amorphous yttrium-antimony-tellurium-selenium (4 at.% Y, 19 at.% Sb, 5 at.% Te and 72 at.% Se) / ML-r2SCAN+rVV10 (remark: a learned potential made the glass) / density: 4.91 g cm⁻³
amorphous Si/Ta-doped In2O3 (11 cation % Si and 7 cation % Ta) / ML-r2SCAN+rVV10 (remark: a learned potential made the glass) / density: 6.57 g cm⁻³
amorphous Si63Al37 oxynitride with 59% N / ML-r2SCAN+rVV10 (remark: a learned potential made the glass) / density: 2.96 g cm⁻³
a-Si-Ga-O (cation ratio Si:Ga = 74:26) / ML-r2SCAN+rVV10 (remark: a learned potential made the glass) / density: 2.71 g cm⁻³
amorphous germanium-arsenic-antimony-selenium (23 at.% Ge, 37 at.% As, 6 at.% Sb and 34 at.% Se) / ML-r2SCAN+rVV10 (remark: a learned potential made the glass) / density: 4.75 g cm⁻³
amorphous Zr/Mg-doped WO3 (19 cation % Zr and 3 cation % Mg) / ML-r2SCAN+rVV10 (remark: a learned potential made the glass) / density: 5.35 g cm⁻³
a-Si-Ba-Y-Al-O (cation ratio Si:Ba:Y:Al = 37:37:17:9) / ML-r2SCAN+rVV10 (remark: a learned potential made the glass) / density: 4.31 g cm⁻³
amorphous Si60Hf40 oxide / ML-r2SCAN+rVV10 (remark: a learned potential made the glass) / density: 4.77 g cm⁻³
a-In-Sn-Zr-O (cation ratio In:Sn:Zr = 45:33:22) / ML-r2SCAN+rVV10 (remark: a learned potential made the glass) / density: 6.43 g cm⁻³
a-Zr-Nb-Te-Ge-O (cation ratio Zr:Nb:Te:Ge = 73:23:2:2) / ML-r2SCAN+rVV10 (remark: a learned potential made the glass) / density: 5.32 g cm⁻³
amorphous Sb31Sc6S63 / ML-r2SCAN+rVV10 (remark: a learned potential made the glass) / density: 3.79 g cm⁻³
a-(Lu0.42Al0.36La0.22)2O3 / ML-r2SCAN+rVV10 (remark: a learned potential made the glass) / density: 6.58 g cm⁻³
amorphous molybdenum-silicon (24 at.% Mo and 76 at.% Si) / ML-r²SCAN (remark: a learned potential made the glass) / density: 5.05 g cm⁻³
amorphous germanium-tellurium-selenium (4 at.% Ge, 80 at.% Te and 16 at.% Se) / ML-r2SCAN+rVV10 (remark: a learned potential made the glass) / density: 5.51 g cm⁻³
a-In-Al-W-O (cation ratio In:Al:W = 49:45:6) / ML-r2SCAN+rVV10 (remark: a learned potential made the glass) / density: 5.47 g cm⁻³
amorphous N62Zn38 oxide / ML-r2SCAN+rVV10 (remark: a learned potential made the glass) / density: 4.06 g cm⁻³
a-Si-Hf-Y-O (cation ratio Si:Hf:Y = 54:25:21) / ML-r2SCAN+rVV10 (remark: a learned potential made the glass) / density: 4.64 g cm⁻³
a-La-Ti-Al-O (cation ratio La:Ti:Al = 54:39:7) / ML-r2SCAN+rVV10 (remark: a learned potential made the glass) / density: 5.32 g cm⁻³
amorphous Zr44B38Y18 oxynitride with 33% N / ML-r2SCAN+rVV10 (remark: a learned potential made the glass) / density: 4.57 g cm⁻³
amorphous germanium-silicon-antimony-tellurium (27 at.% Ge, 9 at.% Si, 23 at.% Sb and 41 at.% Te) / ML-r2SCAN+rVV10 (remark: a learned potential made the glass) / density: 5.39 g cm⁻³
cobalt-tantalum-nickel-niobium metallic glass (45 at.% Co, 22 at.% Ta, 20 at.% Ni and 13 at.% Nb) / ML-r²SCAN (remark: a learned potential made the glass) / density: 11.42 g cm⁻³
a-Ba32Si15.1O34.4N18.5 / ML-r2SCAN+rVV10 (remark: a learned potential made the glass) / density: 4.97 g cm⁻³
amorphous Zr22Se68Te10 / ML-r2SCAN+rVV10 (remark: a learned potential made the glass) / density: 4.92 g cm⁻³
amorphous Ti77La10Hf10Ta3 oxide / ML-r2SCAN+rVV10 (remark: a learned potential made the glass) / density: 5.00 g cm⁻³
amorphous niobium-antimony-selenium-sulfur (10 at.% Nb, 17 at.% Sb, 37 at.% Se and 36 at.% S) / ML-r2SCAN+rVV10 (remark: a learned potential made the glass) / density: 4.11 g cm⁻³
amorphous Nb63Ti22K15 / ML-r²SCAN (remark: a learned potential made the glass) / density: 5.78 g cm⁻³
amorphous Pb45Si29Zr14Nb12 oxide / ML-r2SCAN+rVV10 (remark: a learned potential made the glass) / density: 5.92 g cm⁻³
amorphous Ge11In16Se73 / ML-r2SCAN+rVV10 (remark: a learned potential made the glass) / density: 4.76 g cm⁻³
a-Hf-Si-Ta-Al-O (cation ratio Hf:Si:Ta:Al = 47:27:21:5) / ML-r2SCAN+rVV10 (remark: a learned potential made the glass) / density: 6.72 g cm⁻³
a-Si25.2La7.4Hf6.2O35.5N25.7 / ML-r2SCAN+rVV10 (remark: a learned potential made the glass) / density: 4.75 g cm⁻³
iron-titanium-tantalum metallic glass (57 at.% Fe, 33 at.% Ti and 10 at.% Ta) / ML-r²SCAN (remark: a learned potential made the glass) / density: 7.77 g cm⁻³
iron-tantalum-boron metallic glass (74 at.% Fe, 10 at.% Ta and 16 at.% B) / ML-r²SCAN (remark: a learned potential made the glass) / density: 8.92 g cm⁻³